# Properties predicted by machine learning for materials that may not exist (not simulated directly)

Task: estimate the ML-DFT-r2SCAN result for SrZr2Ti3Zn3Ag2Au (Cmcm, No. 63).
Answer: Drude plasma energy ħΩ_p 2.13 eV